monoclinic Cr3Sb2S7 [C2/m, monoclinic]
functional: ML-r2SCAN meta-GGA
volume: 20 Å³ per atom

trigonal Ge6SiO2 [P-31m, trigonal]
functional: ML-r2SCAN meta-GGA
volume: 19 Å³ per atom

monoclinic Ca3Co2Sb3 [C2/m, monoclinic]
functional: ML-r2SCAN meta-GGA
volume: 24 Å³ per atom

Y4IrTe3 [Cmmm]
functional: ML-r2SCAN+rVV10
volume: 28 Å³ per atom